monolayer PtTe2 on ZrSiTe by ML-r²SCAN+rVV10 with HSE06 band edges (remark: this method failed a lab check) → electron barrier 0.95 eV
Fm-3m KF(100) on I-4 Cu2MgPbS4(001) by ML-r²SCAN+rVV10 (remark: this method failed a lab check) → work of separation 0.41 J/m²
NiRh5 [Pmmm] by ML-r2SCAN → estimated band gap 0.00 eV
CoAl(110)/YPO4(100) by ML-r²SCAN+rVV10 (remark: this method failed a lab check) → work of separation 0.77 J/m²
amorphous Al2O3–NbCr interface by ML-r2SCAN (remark: a learned potential made the glass; this method failed a lab check) → effective work function 3.85 eV
amorphous Si91Al9 oxide by ML-r2SCAN (remark: a learned potential made the glass) → estimated gap with tail states 5.17 eV
RbNaPuF6 [P-31c] by ML-r2SCAN → estimated band gap 1.48 eV
Sc3CrAg12Se9 [Pmm2, orthorhombic] by ML-r2SCAN → estimated band gap 0.05 eV
Mg2Ga2Si3 [Cmmm, orthorhombic] by ML-r2SCAN → plasma frequency 7.00 eV
PbS(111) grown on trigonal Sc2O2S(0001) by ML-r²SCAN+rVV10 (remark: this method failed a lab check) → work of separation 0.24 J/m²
amorphous Mg41Ni38Ga21 oxide by ML-r²SCAN+rVV10 (remark: a learned potential made the glass) → density 4.38 g/cm³
tantalum oxytrifluoride [P1, triclinic] by ML-r²SCAN+rVV10 → hole mass 3.6 m_e
GdAu3S4O2 [P1, triclinic] by ML-vdW-DF-cx → estimated band gap 0.63 eV
TiNbVO6 [P2_1, monoclinic] by ML-HSE06, on the structure from r²SCAN → electronic permittivity 5.84
Ni(110)/BiOI monolayer junction by ML-r²SCAN+rVV10 → unrelaxed work of separation 0.91 J/m²
CsBaBeCu3GeS6 [P-1, triclinic], lithium-for-beryllium substitution (Li_Be), in the growth that favours it most by ML-r²SCAN+rVV10 with HSE06 band edges (remark: further charges may be stable) → formation energy with Fermi level in mid gap -0.24 eV
interface of Hg0.5Zn0.3125Mg0.1875Se with Zn0.375Cd0.0625Mg0.5625Se0.8125Te0.1875, pseudomorphic on ZnTe(110) by ML-HSE06 + spin-orbit coupling (remark: this method failed a lab check) → electron barrier from the first layer into the second 1.13 eV
In3O2(TeO3)2N [Pnma, orthorhombic] by ML-HSE06 → estimated band gap 3.66 eV
La3IrPd2In3 [P-62m] by ML-r2SCAN → formation energy -0.83 eV per atom
Sr2MgAsO5F [Pc], (101) surface by ML-r2SCAN → surface energy 0.96 J/m²
HgSn9Se18 [C2/m] by ML-r²SCAN+rVV10 → plasma frequency 1.38 eV
amorphous Zr53Zn47 oxide by ML-r²SCAN+rVV10 (remark: a learned potential made the glass) → formation energy -2.88 eV/atom
amorphous HfSiO4–V3Os interface, with 7 O/nm² at the interface by ML-r2SCAN (remark: a learned potential made the glass; this method failed a lab check) → effective work function 4.71 eV
SrIr2In5 [Immm], (101) surface by ML-r2SCAN → work function 3.24 eV
strontium orthogermanate [P2_1/c, monoclinic], palladium-for-oxygen substitution (Pd_O), in the growth that favours it most by ML-r²SCAN with HSE06 band edges (remark: further charges may be stable) → formation energy with Fermi level in mid gap 2.60 eV
non-crystalline Si0.57Ta0.43O1.503N0.475 by ML-r2SCAN (remark: a learned potential made the glass) → formation energy -2.38 eV/atom
non-crystalline (B2O3)0.373(Ga2O3)0.214(ZrO2)0.413 by ML-r2SCAN (remark: a learned potential made the glass) → static dielectric constant 10.0
AsPPdO6 [P-1] by ML-r2SCAN (remark: without LO-TO splitting) → highest zone-center phonon 1053 cm⁻¹
Sr2ScPO6 [Cm, monoclinic] by ML-HSE06 → formation energy -3.08 eV per atom
Y2ScCuSiS7 [P2_1, monoclinic] by ML-r2SCAN → static dielectric constant 15.0
FrZnAlAs2 [Cccm, orthorhombic] by ML-r2SCAN → mean lattice thermal conductivity with one isotope of each element at 300 K by the Boltzmann equation in r2SCAN 1.80 W/(m K)
Fd-3m LaPt2(100) on I4/mcm SrS2(112) by ML-r²SCAN+rVV10 (remark: this method failed a lab check) → work of separation 2.26 J/m²